{"compound": "bilayer AlO(OH)", "method": "ML-r2SCAN+rVV10", "remark": "this method failed a lab check", "W_sep [J/m2]": 0.931}
{"compound": "stack of two Ge5P2Se4 monolayers", "method": "ML-r2SCAN+rVV10", "remark": "this method failed a lab check", "W_sep [J/m2]": 0.322}
{"compound": "stack of two HfZrSe4 monolayers", "method": "ML-r2SCAN+rVV10", "remark": "this method failed a lab check", "W_sep [J/m2]": 0.285}
{"compound": "stack of two NbTe2I2 monolayers", "method": "ML-r2SCAN+rVV10", "remark": "this method failed a lab check", "W_sep [J/m2]": 0.238}